Formula; Space group; System; Method; Result
monoclinic Hf2MnNiP4; P2_1/m, #11; -; ML-DFT-r2SCAN; Fermi-level density of states g(EF) in the presence of SOC 0.348 per eV per atom
orthorhombic GaNiSi5Y2; Amm2, #38; -; ML-DFT-r2SCAN; Debye characteristic temperature 479 K
tetragonal Ag3Ca2MnPt9Rh; P4/mmm, #123; -; ML-DFT-r2SCAN; best-axis ρλ 12.3 ×10⁻¹⁶ Ω m²
orthorhombic NbO6ScZn2; Imm2, #44; at 300 K; ML-DFT-r2SCAN; coherence contribution to lattice thermal conductivity in percent 11.5
orthorhombic BiInNi2; Pmmn, #59; -; ML-DFT-r2SCAN; elastic modulus c12 81 GPa
rhombohedral Ac4Al3O12Y; R32, #155; (01-12) slab, from the bulk band edges; ML-DFT-r2SCAN; electron affinity (EA) 0.14 eV
orthorhombic CaO5Ti2; Cmcm, #63; -; ML-r2SCAN with spin–orbit coupling; spin-splitting coefficient αVB 0.0000 eV Å
rhombohedral Co3Ga4Ni; R3, #146; -; ML-DFT-r2SCAN; largest sphere-integrated spin magnetic moment 1.12 μB